Machine-learning estimates, not calculations

silicon, Pd on Si's site next to interstitial Na | ML-HSE06 | binding energy of the complex formed via Pd_Si(0) + Na_i(+1) → Pd_Si–Na_i(+1): 0.24 eV
SiO2 (P3221), interstitial hafnium diffusion, α-quartz, charge 0 | estimated HSE06 | migration enthalpy: 1.2 eV
4H-SiC, Cr on Si's site next to Pd on Si's site | ML-estimated HSE06 | binding energy (positive if they attract) (Cr_Si(0) + Pd_Si(-1) → Cr_Si–Pd_Si(-1)): 0.29 eV
Hf0.5Zr0.5O2 in hafnia's polar orthorhombic form, with Hf and Zr in alternate (001) planes, In on Hf's site next to interstitial N | ML-HSE06 | binding energy (positive if they attract) (In_Hf(-1) + N_i(+2) → In_Hf–N_i(+1)): 0.69 eV
alpha-Al2O3 (R-3c), 1NN complex of Fe occupying one Al site with an extra O atom between lattice sites | ML-estimated HSE06 | binding energy (positive if they attract) (Fermi level at mid-gap): 0.63 eV
ZnTe, interstitial Sb atom, q = +1, zinc-blende | estimated r2SCAN | hopping barrier for long-range diffusion: 0.6 eV
zircon, ZrSiO4, complex of a N_O substitution and sulfur at an oxygen site | ML-estimated HSE06 | binding energy, neutral complex from neutral partners: 0.29 eV
InGaAs2 (P-4m2), +3 state of interstitially diffusing Lu, ordered zinc-blende | ML-estimated HSE06 | activation energy for migration: 1.53 eV
wurtzite GaN, Nb at a Ga site next to a Sc atom occupying a Ga site | estimated HSE06 (remark: shallow levels aren't counted) | +2/+1 level, VBM-referenced: 2.07 eV
diamond-cubic Ge, complex of a Hf atom occupying a Ge site and the Ge vacancy | ML-predicted HSE06 (remark: shallow levels aren't counted) | -1/-2 thermodynamic level (from VBM): 0.29 eV
monoclinic ZrO2 (P21/c), Sc on Zr's site next to interstitial Zr | surrogate HSE06 (remark: shallow levels aren't counted) | +1/0 transition level relative to the CBM (downward): 0.75 eV
polar orthorhombic HfO2 (Pca21), Mg on the Hf site beside Fe on the Hf site | ML-HSE06 (remark: shallow levels aren't counted) | transition level above valence band (+1/0): 0.76 eV
zircon-type HfSiO4, W on the Hf sublattice and Sr substituting for Si on neighbouring sites | surrogate HSE06 | energy lowering upon pairing, Sr_Si(-2) + W_Hf(0) → Sr_Si–W_Hf(-2): 0.58 eV
InGaZnO4 (P2/m), migration of interstitial Fe, ordered crystalline, charge +1 | ML-predicted r2SCAN | diffusion barrier: 0.44 eV
hexagonal La2O3, carbon substituting for lanthanum paired with a carbon atom occupying an oxygen site | estimated HSE06 | energy lowering upon pairing, C_La(+1) + C_O(0) → C_La–C_O(+1): 3 eV
wurtzite AlN, complex of Cd at an Al site and substitutional Mg on the Al sublattice | estimated HSE06 (remark: shallow levels aren't counted) | ε(-1/-2) measured down from the conduction band edge: 3.88 eV
anatase TiO2, Hf_Ti-N_O complex | estimated HSE06 (remark: shallow levels aren't counted) | transition level for +7/+5 relative to the VBM: 1.4 eV
diamond, extra Na atom between lattice sites adjacent to a vacancy on the C sublattice | surrogate HSE06 (remark: shallow levels aren't counted) | 0/-1 ionization level above the VBM: 2.44 eV
rutile GeO2 (P42/mnm), nearest-neighbor pair of P in place of one Ge atom and La replacing a Ge atom | ML-estimated HSE06 (remark: shallow levels aren't counted) | transition level for +1/0 relative to the VBM: 0.67 eV
tetragonal rutile SnO2, Mn_i defect in the first coordination shell of an interstitial Na atom | ML-estimated HSE06 | binding energy for all-neutral constituents: 0.22 eV
wurtzite ZnO (P63mc), Ag_Zn-Nb_Zn pair | ML-HSE06 (remark: shallow levels aren't counted) | transition level below conduction band (+1/0): 0.07 eV
GaSb (F-43m), Mo interstitial carrying total charge +3, zinc-blende | ML-estimated r2SCAN | migration barrier: 1.52 eV
orthorhombic Si2N2O, interstitial Mn with charge +2 | ML-estimated r2SCAN | hopping barrier for long-range diffusion: 0.4 eV
Si3N4, interstitially diffusing C carrying total charge 0, β-phase | surrogate HSE06 | hopping barrier for long-range diffusion: 1.14 eV
bixbyite In2O3, nearest-neighbor pair of a W_In substitution and titanium in place of one indium atom | ML-HSE06 | binding energy when E_F lies at mid-gap: -0.75 eV
litharge-type SnO, complex of substitutional Ag on the Sn sublattice and a Sn_i interstitial | ML-predicted HSE06 | binding energy, neutral complex from neutral partners: 1.43 eV
β-Ga2O3, Cu on the Ga site next to a N_O substitution | ML-predicted HSE06 | binding energy with pair and constituents neutral: 0.99 eV
cubic CeO2, substitutional Mo on the Ce sublattice paired with a vacant O site | ML-predicted HSE06 (remark: shallow levels aren't counted) | thermodynamic +1/0 level above the valence band: 2.85 eV
2H-WS2 (P63/mmc), Ga atom occupying a W site next to a Se_S substitution | estimated HSE06 | binding energy (positive if they attract) (Ga_W(-3) + Se_S(0) → Ga_W–Se_S(-3)): -0.07 eV
cubic GaAs, nearest-neighbor pair of substitutional W on the Ga sublattice and C at an As site | ML-estimated HSE06 | fixed-charge binding energy (q = -1): 0.12 eV